Estimated by a model fitted to DFT

MoO2(010) (P21/c)/SiO2(10-10) (P3221) by estimated r²SCAN+rVV10 (remark: this method failed a lab check: work of separation) → ideal work of separation (W_sep) 1.96 J m-2
P-6m2 WC(10-11) on Fm-3m K2O(111) by estimated r²SCAN+rVV10 (remark: this method failed a lab check: work of separation) → ideal work of separation (W_sep) 0.65 J m-2
Cu3Au(110) (Pm-3m)/TiO2(101) (I41/amd) by estimated r²SCAN+rVV10 (remark: this method failed a lab check: work of separation) → ideal work of separation (W_sep) 0.98 J m-2
AlAs(111)B (F-43m)/KH(100) (Fm-3m) by estimated r²SCAN+rVV10 → ideal work of separation (W_sep) 0.99 J m-2
Ni(111)/Ti-terminated 312 MAX-structured Ti3SiC2(0001) by estimated r²SCAN+rVV10 (remark: this method has passed no lab check, and failed one on pairs that react) → separation work 5.35 J m-2
Fm-3m Ni(111) on Fddd InOF(100) by estimated r²SCAN+rVV10 (remark: this method failed a lab check: work of separation) → ideal work of separation (W_sep) 1.63 J m-2
P63/mmc C(0001) on Pm-3m Ti3InN(111) by estimated r²SCAN+rVV10 → ideal work of separation (W_sep) 1.53 J m-2
TaSb2(001) (C2/m)/NbRu(101) (P4/mmm) by estimated r²SCAN+rVV10 → ideal work of separation (W_sep) 3.81 J m-2
SrIn2P2(0001) (P63/mmc)/MgS(100) (Fm-3m) by estimated r²SCAN+rVV10 → ideal work of separation (W_sep) 0.62 J m-2
ZrAl3(001) (I4/mmm)/Ba2HfS4(001) (I4/mmm) by estimated r²SCAN+rVV10 (remark: this method failed a lab check: work of separation) → ideal work of separation (W_sep) 0.74 J m-2
Ca3WO6(10-1) (P21/c)/GaAs(110) (F-43m) by estimated r²SCAN+rVV10 → ideal work of separation (W_sep) 1.23 J m-2
Au(001)/Re-terminated rhenium diboride-structured ReB2(0001) by estimated r²SCAN+rVV10 (remark: this method has passed no lab check, and failed one on pairs that react) → separation work 3.59 J m-2
TaN(10-11) (P-62m)/Pt(110) (Fm-3m) by estimated r²SCAN+rVV10 → ideal work of separation (W_sep) 4.02 J m-2
NbAs(001) (I41md)/SrCaSi(001) (Pnma) by estimated r²SCAN+rVV10 (remark: this method failed a lab check: work of separation) → ideal work of separation (W_sep) 2.08 J m-2
Sc(0001)/ilmenite-structured MgTiO3(0001) by estimated r²SCAN+rVV10 (remark: this method failed a lab check: a work of adhesion's change between two substrates) → separation work 2.63 J m-2
Cmcm BaPd(010) on P63/mmc SrAgP(0001) by estimated r²SCAN+rVV10 (remark: this method failed a lab check: work of separation) → ideal work of separation (W_sep) 1.03 J m-2